Estimates, from a fitted model

Columns: ML-estimated Young's modulus E [GPa]; ML-estimated hardness [GPa]; ML-estimated atomic volume [Å³]; ML-estimated linear thermal expansion coefficient [×10⁻⁶ K⁻¹]; ML-estimated Debye θ [kelvin]
Al$_{0.01}$FeGe$_{0.99}$: 175 6.5 13.07 16 400
Ti$_{0.88}$W$_{0.12}$C (#225): 485 32 10.40 7.8 831
Ta₂DyPb₃O₉: 131 5.1 14.46 7.0 306
YAgGe: 138 4.0 20.4 14 336
Ta$_{5}$SiB$_{2}$: 411 23 13.81 6.9 439
Ti$_{0.97}$Nb$_{0.03}$C: 463 31 10.60 8 920
CeNi$_{3.92}$BW$_{0.08}$: 190 8.0 12.64 10 385
CuGeN$_{2}$: 189 10 11.16 6.5 499
Sr$_{2}$FeNbO$_{6}$: 196 8 12.49 9 480
Nb$_{0.8}$Co$_{2.2}$: 258 8 12.32 10 452
La3Ni1.8144Pt0.0756Sn7: 94 3.0 24.8 15 249
Mn$_{0.4}$Nb$_{0.6}$O$_{2}$: 164 7.3 11.60 6.5 473
ZrC$_{0.86}$N$_{0.03}$Ge$_{0.07}$: 359 18 13.63 7.3 649
ZnP4H5O9: 39.3 3.0 11.78 21 351
HFeS$_{2}$O$_{8}$: 70 4.4 11.71 13 417
MnCo$_{4}$Si$_{3}$: 266 9 11.19 10 521
BaAgSbSe$_{3}$: 43.3 1.3 28.3 16 177
TmSb$_{5}$: 60 1.8 28.7 14 195
AgLa$_{2}$OV$_{2}$ (#12): 84 4.4 20.2 10 228
LuF$_{2}$: 100 5.5 14.08 15 295
Pb$_{0.5}$Hg$_{0.5}$: 18.5 0.25 26.5 32 82.2
HfNbAs: 225 7.2 17.76 8 329
Ti$_{6}$Hf$_{4}$Sn$_{7}$N$_{3}$: 180 5.0 17.10 10 315
Ba$_{0.92}$Ni$_{4}$Sb$_{9.37}$Sn$_{2.63}$: 106 4.6 23.5 14 253
Al$_{0.776}$Si$_{0.024}$Co$_{6.32}$W$_{0.88}$: 267 4.9 11.55 11 455
Ba$_{0.31}$La$_{0.69}$B$_{6}$ (#221): 320 26 10.51 5.7 774
Hf$_{4}$ZrC$_{4}$N: 451 27 12.54 7.1 560
GdFe$_{3.564}$Co$_{0.396}$Al$_{8}$: 192 7.6 14.98 12 497
Zn(BrO3)2: 37.6 2.5 14.84 35 244
BaLu$_{2}$Sb$_{2}$O$_{9}$: 182 8 13.43 8 401
AuNb: 202 2.8 17.20 9 283
Si3SnS4: 48.3 2.0 21.9 11 284